Estimates for ideal, clean interfaces

| Formula | Functional | Remark | Work of separation [J/m²] |
|---|---|---|---|
| film of 1T-PtTe₂(0001) on tetragonal ZrO₂(101) | surrogate r2SCAN+rVV10 | this method failed a lab check: work of separation | 0.39 |
| R-3c Ga2O3(01-12) on Pnma LaAsTe(001) | surrogate r2SCAN+rVV10 | - | 1.14 |
| film of antiperovskite Ti₃InN(110) on rhombohedral Ge₄As₂Te₇(0001) | surrogate r2SCAN+rVV10 | this method failed a lab check: work of separation | 2.5 |
| film of perovskite SrBiO₃(011) on rhombohedral Ba₂BiSbO₆(0001) | surrogate r2SCAN+rVV10 | - | 1.7 |
| film of cubic LaSn₃(111) on hexagonal K₃P(101̄0) | surrogate r2SCAN+rVV10 | this method failed a lab check: work of separation | 0.6 |
| P4/mmm TaRu(110) on Pn-3m SiC2N4(100) | surrogate r2SCAN+rVV10 | this method failed a lab check: work of separation | 1.65 |
| film of tetragonal BaTiO₃(210) on rhombohedral RbHoSe₂(101̄4) | surrogate r2SCAN+rVV10 | - | 1.34 |
| film of cubic YB₁₂(110) on hexagonal AlN(112̄0) | surrogate r2SCAN+rVV10 | this method failed a lab check: work of separation | 3.1 |
| film of cubic LaZn(110) on monoclinic HfZrO₄(001) [ferroelectric hafnia (100)] | surrogate r2SCAN+rVV10 | this method failed a lab check: work of separation | 1.68 |
| film of cubic TiRu(110) on bcc Li(100) | surrogate r2SCAN+rVV10 | - | 2.17 |
| film of hexagonal TaSi₂(101̄0) on orthorhombic CrB(021) | surrogate r2SCAN+rVV10 | - | 5.04 |
| film of tetragonal MoSi₂(001) on cubic SiC₂N₄(110) | surrogate r2SCAN+rVV10 | this method failed a lab check: work of separation | 0.98 |
| film of hexagonal Be(0001) on AlB2-type YbSi₂(101̄1) | surrogate r2SCAN+rVV10 | - | 1.93 |
| film of cubic Fe(110) on hexagonal NbB₂(112̄0) | surrogate r2SCAN+rVV10 | - | 4.52 |
| P6/mmm SrPd5(10-10) on Fd-3m LuIr2(100) | surrogate r2SCAN+rVV10 | - | 4.17 |
| film of tetragonal CsAgO(110) on trigonal SnS₂(0001) | surrogate r2SCAN+rVV10 | - | 0.37 |
| film of hexagonal Ta₅N₆(0001) on hexagonal Hf₂S(0001) | surrogate r2SCAN+rVV10 | - | 2.78 |
| film of rhombohedral CdCl₂(0001) on trigonal SrGeTeO₆(0001) | surrogate r2SCAN+rVV10 | - | 0.3 |
| film of bcc Mo(111) on rhombohedral BaTiO₃(112̄0) | surrogate r2SCAN+rVV10 | this method failed a lab check: work of separation | 1.92 |
| film of 1:2 ordered perovskite Ba₃MgNb₂O₉(101̄2) on tetragonal ZnSnAs₂(100) | surrogate r2SCAN+rVV10 | - | 0.91 |
| P63mc ZnO(0001)B on Fm-3m Rb2S(111) | surrogate r2SCAN+rVV10 | - | 1.5 |
| film of hexagonal Mg(0001) on tetragonal BaO₂(001) | surrogate r2SCAN+rVV10 | this method failed a lab check: work of separation | 5.26 |
| film of tetragonal TmOI(001) on rhombohedral Sr₂NBr(101̄4) | surrogate r2SCAN+rVV10 | - | 0.4 |
| film of B₂₇-TiB(001) on β-NaN₃(112̄0) | surrogate r2SCAN+rVV10 | this method failed a lab check: work of separation | 1.19 |
| film of monoclinic Ni₃Sn₄(100) on trigonal Pr₂O₃(0001) | surrogate r2SCAN+rVV10 | this method failed a lab check: work of separation | 1.39 |
| film of hexagonal Ni₃N(0001) on rhombohedral KErTe₂(0001) | surrogate r2SCAN+rVV10 | this method failed a lab check: work of separation | 0.58 |
| film of orthorhombic IrSi(101) on cubic Rb₂S(111) | surrogate r2SCAN+rVV10 | this method failed a lab check: work of separation | 0.48 |
| film of cubic InP(100) on defect chalcopyrite ZnAl₂Te₄(100) | surrogate r2SCAN+rVV10 | - | 1.26 |
| film of cubic FeRh(110) on monoclinic Cu₂SiS₃(010) | surrogate r2SCAN+rVV10 | this method failed a lab check: work of separation | 2.07 |
| P4/nmm CaHI(001) on Fddd SrN6(011) | surrogate r2SCAN+rVV10 | - | 0.2 |
| Pm-3m TbHg(100) on Pbcn BiVO4(010) | surrogate r2SCAN+rVV10 | this method failed a lab check: work of separation | 3.18 |
| film of D88 Ti₅Si₃(0001) on hexagonal Hf(0001) | surrogate r2SCAN+rVV10 | - | 3.77 |